Surrogate-model predictions

zinc-blende BAs, Be diffusing interstitially, +2 charge state by surrogate r2SCAN => migration barrier 1.03 eV
HfSiO₄ (space group I4₁/amd, tetragonal), P–Re complex (P_Si–Re_Si) by estimated HSE06 => E_bind for P_Si⁻¹ + Re_Si⁻² → (P_Si–Re_Si)⁻³ (positive = bound) 0.45 eV
zinc-blende CdTe, Ag–As complex (Ag_Cd–As_Cd) by ML-HSE06 => E_bind for neutral pair from neutral constituents (positive = bound) 1.4 eV
monoclinic HfO₂, Ba–C complex (Ba_Hf–C_Hf) by ML-predicted HSE06 (remark: shallow levels aren't counted) => trap depth E_c − E_t (-4/-6) 0.14 eV